a-Sn$_{39}$As$_{7}$Se$_{26}$Ga$_{28}$ | ML-r2SCAN+rVV10 (remark: a learned potential made the glass) | density 5.54 g/cm³
a-Si$_{0.59}$Al$_{0.35}$Y$_{0.06}$O$_{1.134}$N$_{0.441}$ | ML-r2SCAN+rVV10 (remark: a learned potential made the glass) | density 2.97 g/cm³